Estimates, from a fitted model

Each compound, then its ML-estimated band gap [eV]
Al$_{0.9}$In$_{0.1}$N: 4.96
CaTe$_{0.97}$Se$_{0.03}$: 3.75
Ba$_2$Ga$_{0.92}$Al$_{0.08}$GeP: 0.61
Ge$_3$As$_{1.2}$N$_{2.8}$: 2.06
HgS$_{0.1}$O$_{0.9}$: 2.06
B$_2$Ba$_2$CdS$_6$: 3.20
As$_3$Be$_4$Rb: 1.40
FeNd2Se4: 0.77
Ag$_4$Bi$_4$K$_2$S$_9$: 1.20
Ca$_3$Si$_{0.3}$Ge$_{0.7}$O: 0.82
Nd0.75Pr0.25In3S6: 1.22
CeS$_{1.88}$Se$_{0.12}$: 2.00
N$_4$Si$_{2.47}$Ge$_{0.53}$: 5.04
Bi$_2$Br$_2$O$_{11}$S: 3.92
MgNO$_2$Ta: 2.95
K$_2$Mg$_{0.75}$Cd$_{2.25}$Te$_4$: 2.25
Al$_5$As$_3$Te$_3$: 1.83
Li$_{1.2}$K$_{0.8}$GeO$_3$: 5.41
Ge$_2$In$_3$Na$_3$S$_{10}$: 3.10
Ge$_3$Ni$_2$O$_3$: 1.42
LaHgO3: 2.59
Lu0.17Ho0.83VO4: 3.72
Ho$_{1.7}$Lu$_{0.3}$O$_3$: 5.45
Ag$_3$Bi$_3$Cl$_{20}$SrTl$_6$: 2.54